These calculated values have been blurred a little, so none is exact.

The value we adopt for the approximate r2SCAN+rVV10 with HSE06 band edges valence band offset Ev(HfSeS) − Ev(GaSe) of the GaSe/HfSeS vdW heterojunction (remark: this method failed a lab check: barrier for holes) is about 0.12 eV.
The predicted valence band offset Ev(GaSe) − Ev(PdS2) for the PdS2/GaSe vdW heterojunction (remark: this method failed a lab check: barrier for holes), using approximate r2SCAN+rVV10 with HSE06 band edges, is 0.10 eV.
The short answer is that the approximate r2SCAN+rVV10 with HSE06 band edges valence band offset Ev(MoS2) − Ev(MgBr2) for the MgBr2/MoS2 vdW heterojunction (remark: this method failed a lab check: barrier for holes) is about 0.70 eV.
In approximate r2SCAN+rVV10 with HSE06 band edges, the valence band offset Ev(InSe) − Ev(Mg(OH)2) associated with the Mg(OH)2/InSe vdW heterojunction (remark: this method failed a lab check: barrier for holes) is about -0.8 eV.
For PtSeS on In2Se3-tet (remark: this method failed a lab check: barrier for holes), the approximate r2SCAN+rVV10 with HSE06 band edges valence band offset Ev(In2Se3-tet) − Ev(PtSeS) is about 1.5 eV.
Modelling BN on ZrNBr (remark: this method failed a lab check: barrier for holes) with approximate r2SCAN+rVV10 with HSE06 band edges, one finds that the valence band offset Ev(ZrNBr) − Ev(BN) is about -0.41 eV.
For the WTeSe/PtSe2 vdW heterojunction (remark: this method failed a lab check: barrier for holes), approximate r2SCAN+rVV10 with HSE06 band edges gives the valence band offset Ev(PtSe2) − Ev(WTeSe) as -0.85 eV.
In approximate r2SCAN+rVV10 with HSE06 band edges, the valence band offset Ev(SbI3) − Ev(MoS2) associated with the MoS2/SbI3 vdW heterojunction (remark: this method failed a lab check: barrier for holes) is -0.07 eV.
The table lists the approximate r2SCAN+rVV10 with HSE06 band edges valence band offset Ev(PtSe2) − Ev(GaS) for the GaS/PtSe2 vdW heterojunction (remark: this method failed a lab check: barrier for holes) as about 0.56 eV.
